The following values are all machine-learning estimates of the named functional's results, rather than calculations or measurements. Some random noise has been added.

When the Co-Co pair (Co_Si–Co_Si) in Si is treated with ML-HSE06 hybrid DFT, the binding energy E_b (neutral pair from neutral constituents, energy cost of separating the pair) is 0.35 eV.
Entry for the complex formed by a hafnium interstitial and substitutional niobium (Hf<sub>i</sub>–Nb<sub>Ge</sub>) in diamond-cubic Ge (#227): ML-HSE06 hybrid DFT binding energy (positive if they attract) (between neutral defects) = 1.9 eV.
Entry for Al on Ge's site next to W on Si's site in zinc-blende SiGe (F-43m, an ordered alloy): ML-HSE06 hybrid DFT E_bind (positive = bound) for neutral pair from neutral constituents = -0.1 eV.
The value we adopt for the ML-HSE06 hybrid DFT pairing energy (energy released on pairing) for neutral defects of a substitutional antimony dopant next to a substitutional aluminum dopant in diamond-cubic Ge is 1.4 eV.
The ML-HSE06 hybrid DFT value of the neutral-interstitial binding energy for the dopant-decorated vacancy NV in Si after capturing the Zn_i defect is 5.1 eV.
Q: What is the ML-HSE06 hybrid DFT cumulative binding energy for a dopant-vacancy complex of composition BC2V in silicon-I (remark: all defects neutral)? A: about 1.6 eV.
The ML-HSE06 hybrid DFT value of the complex binding energy (positive if bound) for neutral defects for a complex of germanium-site phosphorus and silicon-site carbon in zinc-blende Si0.5Ge0.5 (ordered mixed crystal) is about -0.3 eV.
